A fitted model's guesses for real and hypothetical materials (not first-principles results):

orthorhombic CsY2CuSe4 [Cmcm] was studied in ML-r²SCAN+rVV10, where its widest phonon gap equals 1 cm-1.
Within ML-r2SCAN, triclinic Ba8AlCr3As4O24 [P-1] is found to have a widest phonon gap of 44 cm-1.
triclinic La4Cu6MnO10 [P-1] was studied in ML-r2SCAN, where its widest phonon gap equals 13 cm-1.
Within ML-r2SCAN, tetragonal lithium metathioborate (LiBS2) [I-42d] is found to have a widest phonon gap of 88 cm-1.
Within ML-r2SCAN, monoclinic Ag2HfTeSeS [C2/m] is found to have a widest phonon gap of 26 cm-1.
Within ML-r²SCAN+rVV10, trigonal Ba3Zn4Ag2Sn4Se14S2 [P-3m1] is found to have a widest phonon gap of 44 cm-1.
monoclinic CoSbO4 [C2/m] was studied in ML-r²SCAN+U, where its widest phonon gap equals 9 cm-1.
orthorhombic ordered Ba0.5Sr0.5ZrO3 [C222_1] was studied in ML-r2SCAN, where its widest phonon gap equals 100 cm-1.
Bi2Ni2O5 [C2/m] was studied in ML-r²SCAN+U, where its widest phonon gap equals 0 cm-1.
Within ML-r2SCAN, cubic potassium selenide (K2Se) [Fm-3m] is found to have a widest phonon gap of 0 cm-1.
Within ML-r2SCAN, tetragonal Cu2CrSiS4 [I-42m] is found to have a widest phonon gap of 85 cm-1.
MgZn4O5 [I-4] was studied in ML-r2SCAN, where its widest phonon gap equals 69 cm-1.